Machine-learning estimates, not calculations

[estimated HSE06] monoclinic HfO2, Sr-P pair (Sr_Hf–P_Hf): pair binding energy ((P_Hf-Sr_Hf)³⁻ formed from P_Hf⁻ + Sr_Hf²⁻, positive if bound) = 0.24 eV
[ML-HSE06] 4H-SiC [P63mc], Cr-C pair (Cr_i–C_i): pair binding energy ((C_i-Cr_i)⁻ formed from C_i⁻ + Cr_i⁰, positive if bound) = 2.86 eV